Surrogate-model predictions

crystal; theory; remark; W_sep [J m⁻²]
Cu2MgSiS4 (010) [Pmn21]/GeO2 (110) [P42/mnm] interface; estimated r2SCAN+rVV10; -; 0.7
Pm-3m ScAl3(110) on P4mm BaTiO3(110); estimated r2SCAN+rVV10; this method failed a lab check: work of separation; 2
La2O2Te (103) [I4/mmm]/RbHgF3 (110) [Pm-3m] interface; estimated r2SCAN+rVV10; -; 1.4
Hf2S (10-12) [P63/mmc]/Ni2Si (100) [Pnma] interface; estimated r2SCAN+rVV10; -; 4.1
P63/mmc Nb2AlC(0001) on R-3m RbLuO2(10-14); estimated r2SCAN+rVV10; this method failed a lab check: work of separation; 1
NiSi (210) covered by Ru (0001); estimated r2SCAN+rVV10; this method has passed no lab check, and failed one on pairs that react; 4.3
NiGe (001) [Pnma]/KTbS2 (0001) [R-3m] interface; estimated r2SCAN+rVV10; this method failed a lab check: work of separation; 0.3
Fm-3m HoN(100) on Pm-3m Ca3PN(100); estimated r2SCAN+rVV10; -; 1.2
Pd2B (110) [Pnnm]/Ag2SiO3 (001) [P212121] interface; estimated r2SCAN+rVV10; this method failed a lab check: work of separation; 2.1
NbSb2 (20-1) [C2/m]/Tc (0001) [P63/mmc] interface; estimated r2SCAN+rVV10; -; 2.9
Ir3Ge7 (110) [Im-3m]/ScPdSb (110) [F-43m] interface; estimated r2SCAN+rVV10; this method failed a lab check: work of separation; 2.2
PbSb2O6 (11-20) [P-31m]/K3Bi (0001) [P63/mmc] interface; estimated r2SCAN+rVV10; -; 1
Im-3m Ta(110) on Fm-3m RbI(110); estimated r2SCAN+rVV10; this method failed a lab check: work of separation; 0.5
ZrGe (110) [Pnma]/IrSi (101) [Pnma] interface; estimated r2SCAN+rVV10; -; 2.9
CaMg2N2 (10-11) [P-3m1]/TbN (100) [Fm-3m] interface; estimated r2SCAN+rVV10; -; 1.5
F-43m CdS(100) on Fd-3m Ge(100); estimated r2SCAN+rVV10; -; 1.4
Ti (0001) [P63/mmc]/Ba2PdF6 (111) [Cmce] interface; estimated r2SCAN+rVV10; this method failed a lab check: work of separation; 1
HfZrO4 (001) [P21] [ferroelectric hafnia (100)]/NaI (100) [Fm-3m] interface; estimated r2SCAN+rVV10; -; 0.4
Nb5Si3 (100) [I4/mcm]/Mo5Ge3 (100) [I4/mcm] interface; estimated r2SCAN+rVV10; -; 3.9
Nb5Si3 (101) [I4/mcm]/BiO2 (100) [C2/c] interface; estimated r2SCAN+rVV10; this method failed a lab check: work of separation; 5.8
Nb (100) [Im-3m]/Y3TaO7 (010) [C2221] interface; estimated r2SCAN+rVV10; this method failed a lab check: work of separation; 1.5
PbTi3O7 (001) [P21/m]/CuScO2 (10-10) [P63/mmc] interface; estimated r2SCAN+rVV10; -; 1
TaN (10-10) [P-62m]/FeAs2 (010) [Pnnm] interface; estimated r2SCAN+rVV10; this method failed a lab check: work of separation; 3.3
MoO2 (101) [P42/mnm]/ScAl3C3 (0001) [P63/mmc] interface; estimated r2SCAN+rVV10; this method failed a lab check: work of separation; 2.2
NdPt2 (100) [Fd-3m]/TaRu (110) [P4/mmm] interface; estimated r2SCAN+rVV10; -; 4
Ar (100) [Fm-3m]/Na3OCl (110) [Pm-3m] interface; estimated r2SCAN+rVV10; -; 0.1
ErMg (110) [Pm-3m]/Hf2Ge (112) [I4/mcm] interface; estimated r2SCAN+rVV10; -; 2.7
P213 PdGa(100) on Pm-3m SrMg(100); estimated r2SCAN+rVV10; -; 2.1
C2/c Cu6Sn5(100) on Pm-3m Ni3Si(110); estimated r2SCAN+rVV10; -; 3.4
LaScO3 (010) covered by Ce (111); estimated r2SCAN+rVV10; this method failed a lab check: a work of adhesion's change between two substrates; 2
NaN3 (11-20) [R-3m]/PbTiO3 (100) [Pm-3m] interface; estimated r2SCAN+rVV10; -; 0.8
Mo (100) [Im-3m]/MgAu (110) [Pm-3m] interface; estimated r2SCAN+rVV10; -; 2.8